Learned estimates of DFT results for materials that may not exist (not simulated directly).

formula & space group & system & theory & remark & result \\
\hline
MgBa₄KSe₈ & R3̄, rhombohedral & - & ML-r2SCAN+rVV10 & - & bulk modulus 33.9 GPa \\
R-3m CdCl2(0001) on P63mc GaN(11-20) & - & - & ML-r2SCAN+rVV10 & this method failed a lab check & work of separation 0.29 J/m² \\
GaAl2Sb3 & Cc & Zn on Al's site & ML-r2SCAN+rVV10 with HSE06 band edges & further charges may be stable & transition level above valence band (0/-1) 0.00 eV \\
Cu(111)–LiNbO₃(112̄0) interface & - & - & ML-r2SCAN+rVV10 with HSE06 band edges & - & electron barrier 0.84 eV \\
amorphous Ge₃₁Te₆₁Se₈ & - & - & ML-r2SCAN+rVV10 & a learned potential made the glass & formation energy 0.04 eV/atom \\
1L BiOI/ZrSiSe & - & - & ML-r2SCAN+rVV10 & - & unrelaxed work of separation 0.24 J/m² \\
LiCa2PuO6 & P21/c & - & ML-r²SCAN & - & hole mass 4.6 m_e \\
1L BiOBr/Ti(0001) & - & - & ML-r2SCAN+rVV10 with HSE06 band edges & this method failed a lab check & electron barrier -0.28 eV \\
GaAs0.8125Sb0.1875/In0.1875Al0.8125P on InP(001) & - & - & ML-HSE06 + spin-orbit coupling & this method failed a lab check & hole barrier from the first layer into the second 0.86 eV \\
Cu₃Sr₄Si & P6̄m2, hexagonal & neutral silicon-site vacancy, Si-rich & ML-r2SCAN+rVV10 & - & formation energy 1.89 eV \\
MnB₂ (manganese diboride) & P6/mmm, hexagonal & - & ML-r²SCAN & - & mean linear thermal expansion at 300 K 8.2 ppm/K \\
Fm-3m Pt(110) on Amm2 KNbO3(010) & - & - & ML-r2SCAN+rVV10 with HSE06 band edges & this method failed a lab check & electron barrier 0.28 eV \\